# A fitted model's guesses for real and hypothetical materials (not calculations)

Zn4As2Se in #5 by ML-r²SCAN+rVV10 -> electron effective mass m* 0.113 m₀
Dy2(TeO3)3 in #176 by ML-r2SCAN -> electron effective mass m* 1.64 m₀
PuNpHg2Pb2Br6Cl6 in #7 by ML-r²SCAN+rVV10 -> electron effective mass m* 30 m₀
BaGeSe3 in #14 by ML-r²SCAN+rVV10 -> electron effective mass m* 0.94 m₀
Sr2Dy2TiO7 in #15 by ML-r2SCAN -> electron effective mass m* 3.4 m₀
Ba10N5Cl4F in #166 by ML-r²SCAN+rVV10 -> electron effective mass m* 0.71 m₀
ZnInGaSSe3 in #1 by ML-r²SCAN+rVV10 -> electron effective mass m* 0.187 m₀
C10H7F3O3 in #147 by ML-r²SCAN+rVV10 -> electron effective mass m* 6.6 m₀
C6H4O2N2 in #2 by ML-r²SCAN+rVV10 -> electron effective mass m* 3.7 m₀
Ca10AlTi8NbSi10O50 in #2 by ML-r2SCAN -> electron effective mass m* 3.0 m₀
Rb12Mg3InAs6Au2 in #146 by ML-r²SCAN+rVV10 -> electron effective mass m* 0.65 m₀
CsTl2F7 in Cmmm by ML-r2SCAN -> electron effective mass m* 0.52 m₀
PbYSbO6 in #163 by ML-r2SCAN -> electron effective mass m* 0.43 m₀
Sn5W8O22 in #176 by ML-r²SCAN+U -> electron effective mass m* 3.8 m₀
CuH5C4N9 in #146 by ML-r²SCAN+rVV10 -> electron effective mass m* 18.9 m₀
NaCsMnBr6 in #149 by ML-r²SCAN+U+rVV10 -> electron effective mass m* 5.7 m₀
C26H22Br2Cl2O2 in #2 by ML-r²SCAN+rVV10 -> electron effective mass m* 5.3 m₀
CaNi2La8O15 in #123 by ML-r²SCAN+U -> electron effective mass m* 0.92 m₀
Rb2RuI4Br2 in #139 by ML-r²SCAN+rVV10 -> electron effective mass m* 3.8 m₀
RbZnPuTe3 in Cmcm by ML-r²SCAN+rVV10 -> electron effective mass m* 7.2 m₀
Be4Al6O12Se in #217 by ML-r2SCAN -> electron effective mass m* 0.45 m₀
Ti3Sn3Bi4O18 in C2/c by ML-r2SCAN -> electron effective mass m* 1.67 m₀
Fe7B3Te2Se3O22 in #7 by ML-r²SCAN+U -> electron effective mass m* 13.9 m₀
Eu3Zn2Sb3O14 in #141 by ML-r2SCAN -> electron effective mass m* 19.3 m₀